Values estimated by a neural network for real and hypothetical materials.

Q: What does ML-r²SCAN give for Hf₃SiPt₂TiIn₂ (Amm2, orthorhombic)?
A: The lowest plasmon energy is 16 eV.

Q: What does ML-r²SCAN+rVV10 with HSE06 band edges give for a film of R-3m RbTbSe₂(10-14) on Fm-3m MgS(100) (remark: 4f levels left out)?
A: The ΔE_c (RbTbSe₂ relative to MgS) is -0.6 eV.